## InBi on SiGe(110)
ML-r2SCAN with HSE06 band edges results
remark: this method failed a lab check
electron barrier: 0.85 eV

## rhombohedral Au7 Ba2(11-20) surface [R3m, no. 160]
ML-r²SCAN results
adsorption energy of O by r2SCAN: 0.23 eV

## rhombohedral Ba2 Fe9 Sr1 [R-3m, no. 166]
ML-r²SCAN results
bulk modulus: 57 GPa

## InAs0.1875P0.8125/In0.375Al0.625P heterojunction on InP(001)
ML-HSE06+SOC results
remark: this method failed a lab check
hole barrier from the first layer into the second: 0.21 eV

## amorphous SiO2/HfO2 interface modified by an oxide layer of 75 at.% La and 25 at.% Zr on a cation basis
ML-r²SCAN results
remark: a learned potential made the glass; this method failed a lab check; the HfO2 is largely crystalline
threshold shift: -0.522 V

## CsRbCdPbO4 [Fdd2], (001) surface
ML-r2SCAN+rVV10 results
surface energy: 0.52 J/m2

## triclinic Cd1 Li1 Rb1 Se2 [P1, no. 1]
ML-r2SCAN+rVV10 results
hole mass: 1.23 m_e

## a-Se71Ge19Si10
ML-r2SCAN+rVV10 results
remark: a learned potential made the glass
Young's modulus: 12.8 GPa

## monoclinic Ge2 Sn3 Te16 Y15 [C2/m, no. 12]
ML-r²SCAN results
shear modulus: 30.7 GPa

## NbPdTe5 [Cmcm]
ML-r²SCAN results
bulk modulus: 28.3 GPa

## orthorhombic Ca2 N1 Pd1 [Cmcm, no. 63]
ML-r²SCAN results
energy of formation: -0.78 eV/atom

## F-43m CdS(110)/R-3m BaGeF6(11-20)
ML-r2SCAN+rVV10 with HSE06 band edges results
valence offset (film less substrate): 4.24 eV

## tetragonal Ba3 Hf2 O7(001) surface [I4/mmm, no. 139], from the bulk band edges
ML-r²SCAN results
ionization energy: 3.97 eV

## CdSe/ZnSe0.1875Te0.8125 heterojunction on ZnTe(110)
ML-HSE06+SOC results
remark: this method failed a lab check
hole barrier from the first layer into the second: -0.69 eV

## rhombohedral In5 Pt3 Si1 Ti3 [R3, no. 146]
ML-r²SCAN results
plasma frequency: 2.01 eV

## triclinic Ge2 I12 Mn13 Te12 [P-1, no. 2]
ML-HSE06 results
electronic permittivity: 7.60

## Mn3In4Ge2Au3 [I212121]
ML-r²SCAN results
estimated band gap: 0.00 eV

## Pm-3m PrCd(110) on a Fd-3m Ge(111) substrate
ML-r2SCAN+rVV10 with HSE06 band edges results
remark: this method failed a lab check; 4f levels left out
electron barrier: 0.50 eV

## monoclinic Bi2 Pd5 [C2/m, no. 12]
ML-r²SCAN results
plasma energy in r2SCAN: 4.19 eV

## a-Te47Ge37Se16
ML-r2SCAN with HSE06's shift results
remark: a learned potential made the glass; this method failed a lab check
estimated Tauc gap: 0.58 eV

## tetragonal Bi1 F1 Mn1 Ra1 [P4/nmm, no. 129]
ML-HSE06 results
estimated band gap: 1.49 eV

## cubic Fe1 Mn3 Ni1 V3 [Pm-3, no. 200]
ML-r²SCAN results
phonon-limited resistivity at 300 K: 43.6 μΩ cm

## a-Se62Sb22As16
an ML model of a learned potential results
density: 4.81 g/cm³

## orthorhombic Ca1 Ni3 O12 S4 Te4(001) surface [Cmcm, no. 63]
ML-r2SCAN+U results
surface energy: 0.34 J/m2

## β-sodium borohydride [P4_2/nmc, no. 137], Ca_Na
ML-r2SCAN with HSE06 band edges results
remark: further charges may be stable
transition level above valence band (+1/0): 6.57 eV

## tetragonal Pd1 Sn2 Zr1 [P4/mmm, no. 123]
ML-r²SCAN results
shear modulus: 38.0 GPa

## Cmc2_1 Gd3GaO6(110)/C2/m As2Te3(201), fit 2
ML-r2SCAN+rVV10 with HSE06 band edges results
remark: 4f levels left out
valence offset (film less substrate): -1.60 eV

## CdS0.0625Se0.9375/CdSe heterojunction on GaP0.0625Sb0.9375(001)
ML-HSE06+SOC results
remark: this method failed a lab check
electron barrier from the first layer into the second: 0.00 eV

## triclinic Cu2 Mo3 S4 [P-1, no. 2], neutral Vac_S, S-rich
ML-r²SCAN results
defect formation energy: 2.98 eV

## orthorhombic Hf2 Mn3 [Cmcm, no. 63]
ML-r²SCAN results
energy of formation: -0.08 eV/atom

## R32 Ni3Se2(10-11) on Amm2 BaTiO3(010)
ML-r2SCAN+rVV10 with HSE06 band edges results
remark: this method failed a lab check
electron barrier: 0.35 eV

## triclinic Ac2 K1 O8 Sn1 Zn1 [P1, no. 1], (Sn_Zn + Zn_Sn) defect complex, charge: 0
ML-r²SCAN results
energy to exchange two nearby atoms: -0.19 eV